In0.4375Ga0.5625As/GaAs0.25Sb0.75 on InP(001) by ML-HSE06 with spin–orbit coupling (remark: this method failed a lab check) -> ΔEc (GaAs₀.₂₅Sb₀.₇₅ relative to In₀.₄₃₇₅Ga₀.₅₆₂₅As) 0.6 eV
interface of In₀.₃₇₅Al₀.₅₆₂₅Ga₀.₀₆₂₅As₀.₂₅Sb₀.₇₅ with Hg₀.₆₈₇₅Mg₀.₃₁₂₅Se₀.₈₁₂₅Te₀.₁₈₇₅ on a (110) AlP₀.₃₁₂₅Sb₀.₆₈₇₅ substrate by ML-HSE06 with spin–orbit coupling (remark: this method failed a lab check) -> ΔEc (Hg₀.₆₈₇₅Mg₀.₃₁₂₅Se₀.₈₁₂₅Te₀.₁₈₇₅ relative to In₀.₃₇₅Al₀.₅₆₂₅Ga₀.₀₆₂₅As₀.₂₅Sb₀.₇₅) -1.1 eV